Estimates, from a fitted model

For each compound: ML-estimated hardness [GPa]; ML-estimated volume per atom [Å³/atom]; ML-estimated bulk modulus [GPa]; ML-estimated thermal conductivity [W/(m K)]; ML-estimated Young's modulus [GPa]
TbK$_{9}$Te$_{6}$ (I4/mcm, #140): 0.64 40.4 17 0.84 21
YSi$_{2}$Mo$_{2}$: 7.9 17.01 150 22.1 220
Ce5Si3: 3.97 26.7 51 1.50 74
V$_{0.9}$Nb$_{0.1}$N: 15.5 9.12 280 18.1 390
Sn$_{2}$Ni: 3.73 19.43 100 52 100
CrCo$_{2}$Si: 8.7 11.16 230 20.1 280
SnAsSe (Pnna, #52): 1.11 25.2 35 1.44 50
Ho$_{0.9}$Yb$_{0.1}$BO$_{3}$: 9.9 11.15 160 4.82 190
Ti$_{1.02}$O$_{1.84}$Se$_{0.16}$ (P-3m1, #164): 7.3 11.75 160 3.16 180
Be$_{3}$Tl$_{2}$Ge$_{6}$O$_{18}$: 7.3 12.73 110 3.71 130
Ir$_{2}$PdO: 5.4 12.91 270 32.9 200
NiSb2Y: 3.74 22.0 90 14.7 100
IrBiSb: 5.6 22.9 130 5.8 170
K$_{0.03}$NNa$_{0.97}$O$_{3}$: 0.202 12.74 25 2.01 31
YbMg$_{1.99}$Zn$_{0.01}$Bi$_{2}$: 2.13 29.7 38 2.69 59
MgTiW$_{2}$C$_{2}$: 9.9 12.36 220 15.6 320
Ti$_{5}$Y$_{2.09}$Ge$_{0.91}$ (P6$_{3}$/mcm, #193): 5.2 20.5 80 2.57 120
Ce0.77Sm0.23O1.9: 8.4 13.59 190 6.4 210
Ge$_{0.2}$Ti$_{3}$SiC$_{1.8}$: 3.49 12.35 180 34.6 320
Ti$_{0.29}$V$_{0.71}$O: 10.3 9.77 190 7.8 240
CeMgCuTe$_{3}$ (P2$_{1}$/m, #11): 1.85 27.9 42 1.10 55
Mn$_{2.394}$Co$_{0.266}$Ni$_{5}$Si$_{2}$: 4.39 11.82 160 15.6 170
Ta5.016Si2.6828Ge0.1412Al0.16: 15.0 15.86 220 14.0 310
Cu5C2 (C2/c): 6.3 11.22 130 20.8 140